Estimates from a network trained on simulations (not simulated directly):

film of TaB₂(10-11) on YNiSb(110) / ML-r2SCAN+rVV10 with HSE06 band edges (remark: this method failed a lab check) / electron barrier 0.11 eV
Pm-3m ScAl3(100) on Pnma YF3(010) / ML-r2SCAN+rVV10 with HSE06 band edges (remark: this method failed a lab check) / electron barrier 2.74 eV
film of TiSi₂(010) [Cmcm] on WS₂(0001) / ML-r2SCAN+rVV10 with HSE06 band edges (remark: this method failed a lab check) / electron barrier 0.45 eV
Pnnm Pd2B(101) on C2/c GdNbO4(010) / ML-r2SCAN+rVV10 with HSE06 band edges (remark: this method failed a lab check; 4f levels left out) / electron barrier 1.15 eV
film of CrO₂(110) on AgGaSe₂(103) / ML-r2SCAN+rVV10 with HSE06 band edges (remark: this method failed a lab check) / electron barrier 1.16 eV
P63/mmc Ti3AlC2(0001) on Fddd Ag2SO4(001) / ML-r2SCAN+rVV10 with HSE06 band edges (remark: this method failed a lab check) / electron barrier 0.45 eV
film of In(110) on MoO₃(100) / ML-r2SCAN+rVV10 with HSE06 band edges (remark: this method failed a lab check) / electron barrier 0.27 eV
film of Ru₂Si(001) on RuSi(110) / ML-r2SCAN+rVV10 with HSE06 band edges (remark: this method failed a lab check) / electron barrier 0.41 eV
film of Ru(10-10) on Bi₂Ti₄O₁₁(100) / ML-r2SCAN+rVV10 with HSE06 band edges (remark: this method failed a lab check) / electron barrier 0.68 eV
film of Au(111) on InSb(110) / ML-r2SCAN+rVV10 with HSE06 band edges (remark: this method failed a lab check) / electron barrier -0.19 eV
P4/mmm Sr2Nb5O9(001) on P-3m1 Nd2O3(0001) / ML-r2SCAN+rVV10 with HSE06 band edges (remark: this method failed a lab check; 4f levels left out) / electron barrier 1.52 eV
Fm-3m Pb(110) on I41/a CaMoO4(001) / ML-r2SCAN+rVV10 with HSE06 band edges (remark: this method failed a lab check) / electron barrier 0.43 eV
Fm-3m Ir(110) on P4/nmm Ba2OTe(001), fit 2 / ML-r2SCAN+rVV10 with HSE06 band edges (remark: this method failed a lab check) / electron barrier 0.42 eV
film of Rh(111) on LaNbO₄(010) / ML-r2SCAN+rVV10 with HSE06 band edges (remark: this method failed a lab check) / electron barrier 1.38 eV
film of Ni₃P(101) on ScAlO₃(110) / ML-r2SCAN+rVV10 with HSE06 band edges (remark: this method failed a lab check) / electron barrier 2.94 eV
Pm-3m TbMg(100) on Pnnm FeAs2(101) / ML-r2SCAN+rVV10 with HSE06 band edges (remark: this method failed a lab check; 4f levels left out) / electron barrier 0.76 eV
Im-3m Ra(100) on I4mm Pb2ZrTiO6(100) [perovskite (110)] / ML-r2SCAN+rVV10 with HSE06 band edges (remark: this method failed a lab check) / electron barrier 0.44 eV
film of monoclinic MoO₂(10-1) on SrTiN₂(001) / ML-r2SCAN+rVV10 with HSE06 band edges (remark: this method failed a lab check) / electron barrier 1.56 eV
film of Ti₅Si₃(10-10) on AlInN₂(010) [wurtzite (10-10)], lattice match 2 / ML-r2SCAN+rVV10 with HSE06 band edges (remark: this method failed a lab check) / electron barrier 0.35 eV
I4/mmm In(110) on I-42d CuAlSe2(101) / ML-r2SCAN+rVV10 with HSE06 band edges (remark: this method failed a lab check) / electron barrier 1.18 eV
film of NiTe₂(0001) on AlN(11-20) / ML-r2SCAN+rVV10 with HSE06 band edges (remark: this method failed a lab check) / electron barrier 3.48 eV
film of Cd(0001) on Cu₂CdSnTe₄(001) / ML-r2SCAN+rVV10 with HSE06 band edges (remark: this method failed a lab check) / electron barrier 0.04 eV
film of MoC(10-10) on Rb₂PtCl₆(110) / ML-r2SCAN+rVV10 with HSE06 band edges (remark: this method failed a lab check) / electron barrier 0.66 eV
film of NiSi₂(110) on BaCu₂S₂(001), lattice match 2 / ML-r2SCAN+rVV10 with HSE06 band edges (remark: this method failed a lab check) / electron barrier 1.38 eV
film of Pt(111) on TiO₂(101) [I4₁/amd] / ML-r2SCAN+rVV10 with HSE06 band edges (remark: this method failed a lab check) / electron barrier 0.47 eV
film of ZrSi₂(010) on BaGeF₆(10-10) / ML-r2SCAN+rVV10 with HSE06 band edges (remark: this method failed a lab check) / electron barrier 1.24 eV
Fm-3m Ag(100) on P41212 SiO2(100) / ML-r2SCAN+rVV10 with HSE06 band edges (remark: this method failed a lab check) / electron barrier 3.69 eV
film of hexagonal C(0001) on BeO(10-10) / ML-r2SCAN+rVV10 with HSE06 band edges (remark: this method failed a lab check) / electron barrier 5.17 eV
Cmcm ZrSi2(010) on C2/m BiSe2(100) / ML-r2SCAN+rVV10 with HSE06 band edges (remark: this method failed a lab check) / electron barrier 0.43 eV
film of Ru₂Si(001) on LaVO₄(010) / ML-r2SCAN+rVV10 with HSE06 band edges (remark: this method failed a lab check) / electron barrier 0.85 eV
film of In(001) on RbCaF₃(100) / ML-r2SCAN+rVV10 with HSE06 band edges (remark: this method failed a lab check) / electron barrier 3.24 eV
film of WN(10-10) on InN(10-10) / ML-r2SCAN+rVV10 with HSE06 band edges (remark: this method failed a lab check) / electron barrier -0.81 eV